These calculated values have been blurred a little, so none is exact

{"compound": "monoclinic HfO2", "space_group": "P21/c", "system": "F_O-Si_Hf pair", "method": "approximate HSE06", "position of the 0/-1 level above the VBM [eV]": 5.56}